Output of a DFT surrogate for known or invented materials (not calculations).

When SrLaMgRuO6(110) (F-43m) is calculated with ML-DFT (r2SCAN), the valence band maximum below the vacuum level is 5.34 eV.
When a (001) slab of aluminum tin oxide Al2SnO5 (I41/amd) is calculated with ML-DFT (r2SCAN), the valence band maximum below the vacuum level is 6.98 eV.
When a (001) slab of erbium yttrium copper oxide ErY2CuO6 (C2/m) is calculated with ML-r2SCAN+rVV10 (remark: 4f levels left out), the valence band maximum below the vacuum level is 5.90 eV.
We ran ML-r2SCAN+rVV10 on a (101) slab of potassium calcium magnesium phosphide K2CaMgP2 (Ibam) and found that its valence band maximum below the vacuum level is 2.95 eV.
We ran ML-DFT (r2SCAN) on the (123) surface of NaSb(SO4)2 (C2/m) and found that its valence band maximum below the vacuum level is 7.41 eV.
When KAg3Ru2(WO4)6(2-10) (P-1) is calculated with ML-DFT (r2SCAN), the valence band maximum below the vacuum level is 5.88 eV.
When BiCrTeO6(10-12) (P-31c) is calculated with ML-DFT (r2SCAN), the valence band maximum below the vacuum level is 5.52 eV.
We ran ML-r2SCAN+U on perovskite CaSnO3(102) and found that its valence band maximum below the vacuum level is 5.79 eV.
We ran ML-DFT (r2SCAN) on Ba2GeTe4(10-1) (P21/m) and found that its valence band maximum below the vacuum level is 4.14 eV.
When a (100) slab of thallium gold selenide TlAuSe (Cmcm) is calculated with ML-r2SCAN+rVV10, the valence band maximum below the vacuum level is 4.92 eV.
When a (100) slab of thallium tin chloride TlSn2Cl5 (P21/m) is calculated with ML-r2SCAN+rVV10, the valence band maximum below the vacuum level is 6.38 eV.
We ran ML-DFT (r2SCAN) on the (001) surface of AgBa2ScS4 (I-42m) and found that its valence band maximum below the vacuum level is 5.32 eV.